formula & theory & remark & estimated optical band gap Eg from the Tauc plot [eV] \\
\hline
amorphous Mo89Y11 oxynitride with 24% N & ML-r2SCAN with HSE06's shift & a learned potential made the glass; this method failed a lab check & 3.31 \\
amorphous Si12Te41S47 & ML-r2SCAN with HSE06's shift & a learned potential made the glass; this method failed a lab check & 0.81 \\
amorphous Si60Mg40 oxynitride with 31% N & ML-r2SCAN with HSE06's shift & a learned potential made the glass; this method failed a lab check & 5.20 \\
amorphous 67.6Al2O3–17.6Na2O–14.8ZnO (mol%) & ML-r2SCAN with HSE06's shift & a learned potential made the glass; this method failed a lab check & 4.74 \\
amorphous Si58Zr22Co20 oxide & ML-r2SCAN with HSE06's shift & a learned potential made the glass; this method failed a lab check & 5.01 \\
amorphous Ge40Sb13Se30S17 & ML-r2SCAN with HSE06's shift & a learned potential made the glass; this method failed a lab check & 0.77 \\
amorphous La77Cu23 oxide & ML-r2SCAN with HSE06's shift & a learned potential made the glass; this method failed a lab check & 4.09 \\
amorphous Ge15Te55Se30 & ML-r2SCAN with HSE06's shift & a learned potential made the glass; this method failed a lab check & 0.82 \\